Estimates for ideal, clean interfaces

Crystal & Functional & Remark & Result \\
\hline
film of Pnma YCuS2(001) on I-42d CuPN2(100) & estimated r2SCAN+rVV10 & - & work of separation (WoS) 0.9 J/m^2 \\
film of R-3 NaBiO3(0001) on Fm-3m BaO(100) & estimated r2SCAN+rVV10 & - & work of separation (WoS) 0.7 J/m^2 \\
film of Im-3m Na(100) on P4/mmm TaRu(110) & estimated r2SCAN+rVV10 & - & work of separation (WoS) 1.4 J/m^2 \\
film of C2/m NbSb2(20-1) on I4/mmm BaO2(001) & estimated r2SCAN+rVV10 & this method failed a lab check: work of separation & work of separation (WoS) 0.6 J/m^2 \\
film of Im-3m Nb(100) on P21/c MoO2(010) & estimated r2SCAN+rVV10 & - & work of separation (WoS) 3.1 J/m^2 \\
film of Fm-3m CoSi2(111) on Pna21 MgSiN2(100) & estimated r2SCAN+rVV10 & this method failed a lab check: work of separation & work of separation (WoS) 2 J/m^2 \\
film of Im-3m Na(110) on P-4m2 CdZnTe2(100) [zincblende (110)] & estimated r2SCAN+rVV10 & this method failed a lab check: work of separation & work of separation (WoS) 0.7 J/m^2 \\
Pm-3m SmRh(100) on I-42d AgAlSe2(101) & estimated r2SCAN+rVV10 & this method failed a lab check: work of separation & work of separation (WoS) 2.2 J/m^2 \\
Ce(111)/WSi-terminated W5Si3-structured W5Si3(110) & estimated r2SCAN+rVV10 & this method has passed no lab check, and failed one on pairs that react & interfacial cleavage energy 3.5 J/m^2 \\
film of P4/nmm BiOCl(001) on Pnma CaZrO3(001) & estimated r2SCAN+rVV10 & - & work of separation (WoS) 0.5 J/m^2 \\
film of C2/m Pt3Si(110) on C2 Ni5Ge3(100) & estimated r2SCAN+rVV10 & - & work of separation (WoS) 3.3 J/m^2 \\
film of R-3m PtTe(0001) on P-1 HfZrO4(101) [baddeleyite (-101)] & estimated r2SCAN+rVV10 & this method failed a lab check: work of separation & work of separation (WoS) 0.6 J/m^2 \\
Pm-3m ThRh3(110) on P63/mmc Mg(10-11) & estimated r2SCAN+rVV10 & - & work of separation (WoS) 3.6 J/m^2 \\
Zn(0001)/γ-LiAlO2-structured LiAlO2(100) & estimated r2SCAN+rVV10 & this method failed a lab check: a work of adhesion's change between two substrates & interfacial cleavage energy 0.4 J/m^2 \\
film of P63/mmc Ti2GaC(10-10) on P63/mmc Er(0001) & estimated r2SCAN+rVV10 & - & work of separation (WoS) 2.5 J/m^2 \\
P6222 NbGe2(10-10) on P6/mmm YB2(11-20) & estimated r2SCAN+rVV10 & - & work of separation (WoS) 3.1 J/m^2 \\
film of R-3m KTbS2(0001) on Fm-3m ZrO2(111) & estimated r2SCAN+rVV10 & - & work of separation (WoS) 0.2 J/m^2 \\
film of C2/m SrBi2O4(100) on Pm-3m Ca3BiN(110) & estimated r2SCAN+rVV10 & - & work of separation (WoS) 0.6 J/m^2 \\
film of P21/c MoO2(010) on Pm-3m Ni3Ge(110) & estimated r2SCAN+rVV10 & - & work of separation (WoS) 2.2 J/m^2 \\
film of P63/m Nb3Se4(10-10) on P-3m1 TiTe2(0001) & estimated r2SCAN+rVV10 & - & work of separation (WoS) 0.9 J/m^2 \\
film of Pm-3m TiRu(100) on P42/mnm MgH2(100) & estimated r2SCAN+rVV10 & this method failed a lab check: work of separation & work of separation (WoS) 2.8 J/m^2 \\
P6422 TaSi2(10-10) on Fm-3m ScN(100) & estimated r2SCAN+rVV10 & this method failed a lab check: work of separation & work of separation (WoS) 2 J/m^2 \\
film of Fm-3m CoSi2(110) on Pm-3m BaSnO3(100) & estimated r2SCAN+rVV10 & this method failed a lab check: work of separation & work of separation (WoS) 1.8 J/m^2 \\
film of Pm-3m SrTl(111) on P-6m2 MoP(10-11) & estimated r2SCAN+rVV10 & - & work of separation (WoS) 2 J/m^2 \\
film of Fm-3m HgPo(110) on F-43m BeS(110) & estimated r2SCAN+rVV10 & this method failed a lab check: work of separation & work of separation (WoS) 0.3 J/m^2 \\
film of P63/mcm Sc5Ge3(10-10) on P-3m1 La2O2S(01-11) & estimated r2SCAN+rVV10 & this method failed a lab check: work of separation & work of separation (WoS) 1.5 J/m^2 \\
film of Fm-3m ScS(100) on Fm-3m AgBr(100) & estimated r2SCAN+rVV10 & this method failed a lab check: work of separation & work of separation (WoS) 1 J/m^2 \\
film of P63/mmc Tb(10-11) on Fm-3m YH2(110) & estimated r2SCAN+rVV10 & - & work of separation (WoS) 1.8 J/m^2 \\
film of Pm-3n V3Sb(100) on P42/mnm SnO2(100) & estimated r2SCAN+rVV10 & this method failed a lab check: work of separation & work of separation (WoS) 3.9 J/m^2 \\
film of Fm-3m RbF(100) on Fm-3m Rb2O(111) & estimated r2SCAN+rVV10 & - & work of separation (WoS) 0.3 J/m^2 \\
Fm-3m Co2MnSi(111) on Fm-3m Al(111) & estimated r2SCAN+rVV10 & - & work of separation (WoS) 4 J/m^2 \\
film of P6/mmm YB2(10-11) on Pnma Sb2S3(100) & estimated r2SCAN+rVV10 & this method failed a lab check: work of separation & work of separation (WoS) 2.1 J/m^2 \\